Values estimated by a neural network for known or invented materials

When the rhombohedral molybdenum diboride (10-14)/tetragonal AlGaAs₂ (112) [zincblende (110)] interface is calculated with ML-r2SCAN+rVV10 with HSE06 band edges (remark: this method failed a lab check), the electron barrier is 0.79 eV.
We ran ML-r2SCAN meta-GGA on the (10-1) surface of Mg4InGa (C2/m) and found that its adsorption energy of CO by r2SCAN is -0.56 eV.
We ran ML-r2SCAN meta-GGA on a solid solution of thallium in aluminum at a temperature of 750 K and found that its free energy of segregation to grain boundaries is -0.74 eV.
We ran an ML model of the study of a defect (r2SCAN, against HSE06's band edges, with one trapped carrier's self-interaction removed) on hydrogen in an interstitial position (Hᵢ) in tetragonal scandium disilicate (P4₁2₁2, tetragonal) (remark: further charges may be stable) and found that its defect's formation energy in mid-gap, under the growth that favours it is 1.17 eV.
When the (001) surface of RbEr2CuS4 (Cmcm) is calculated with ML-r2SCAN+D4 (remark: 4f levels left out), the ionization energy is 4.19 eV.
When Ba0.5Pb0.5TiO3/NaTa0.5Sb0.5O3 on KTa0.5Sb0.5O3(001) is calculated with an ML model of a dielectric-dependent hybrid + SOC (remark: this method failed a lab check), the electron barrier from the first layer into the second is 0.90 eV.
When hexagonal TiNb₂MoO₁₀ (P6₃/mmc, hexagonal) is calculated with ML-r2SCAN meta-GGA, the mean electron mass is 0.94 m_e.
When the (011) orthorhombic Ba₂Cu surface (Pnma, orthorhombic) is calculated with ML-r2SCAN+rVV10, the surface energy is 0.39 J/m2.
We ran ML-HSE06 hybrid DFT on orthorhombic Li₂PbGeO₄ (Aem2, orthorhombic) and found that its predicted band gap is 4.59 eV.
When monoclinic AgGeO(AsO₄) (C2/c, monoclinic) is calculated with ML-r2SCAN meta-GGA, the mean electron mass is 0.32 m_e.
We ran ML-r2SCAN+rVV10 with HSE06 band edges on the cubic LaRh₂ (111)/tetragonal barium titanate (210) interface (remark: this method failed a lab check) and found that its electron barrier is 0.13 eV.
When the (100) tetragonal Ti₄NbCa₄ surface (I4/m, tetragonal) is calculated with ML-RPBE, the adsorption energy of O by RPBE is -3.08 eV.